A fitted model's guesses for possibly hypothetical materials (not first-principles results).

ML-r2SCAN run on Yb2YAlC [#123] finished: bulk modulus = 68 GPa
ML-r2SCAN run on Co2NiGa8 [Cmmm] finished: bulk modulus = 113 GPa
ML-r2SCAN run on Er2Al18Si3Ni6W3 [#123] finished: bulk modulus = 143 GPa
ML-r2SCAN run on RbBaScSi3O9 [#14] finished: bulk modulus = 80 GPa